Estimates, from a fitted model

Columns: ML-estimated shear modulus [GPa]; ML-estimated Debye temperature θ_D [kelvin]; ML-estimated enthalpy of formation [eV/atom]; ML-estimated volume per atom [Å³ per atom]; ML-estimated heat conductivity [W/(m K)]
Pt3As4 = 44.9 250 -0.39 17.74 9
GdC10 = 112 628 -0.06 9.78 36
Er3Fe5Te12 = 22.6 188 -0.66 25.5 1.4
Ti3Si0.56Ge0.44C2 = 135 736 -0.90 12.10 32
SrPr2Al2O7 = 106 570 -3.60 11.83 3.8
LaRe2 = 39.7 177 -0.03 20.0 10
CsMgF3 = 26.6 324 -3.56 16.58 2.3
TaF2 = 37.2 284 -2.29 12.96 5.0
BaZnSe2 = 24.1 226 -1.59 27.4 1.1
AlCu2C = 65 430 -0.01 11.48 29
Mn1.8Fe0.2CoAl = 88 481 -0.29 12.44 6.6
Nb0.16Ni0.84O = 79 519 -1.53 9.98 5.6
Te3H2 [P21] = 8.5 151 0.03 23.6 1.5
NaTl2CdF5 = 16.6 201 -2.20 17.31 0.8
VCr6Pt3Ir14 = 173 391 -0.20 13.82 24
Co2GeTe4 = 24.5 204 -0.21 23.0 1.7
ZnCr2SnAs4 = 36.0 268 -0.24 20.0 3.8
La2TaVO8 = 48.0 367 -3.35 14.00 2.9
SrFeMo = 26.4 232 0.19 22.6 7.3
Sr3MgSi2Pt3O14 = 50.0 386 -2.31 12.77 2.0
CsCuF3 [Pnma] = 15.7 222 -2.37 17.22 1.2
Hf2AlN = 108 420 -1.16 15.43 31
NiTeCo = 31.6 244 -0.14 16.17 12
Ti3Si0.16Ge0.84C2 = 133 729 -0.91 12.21 35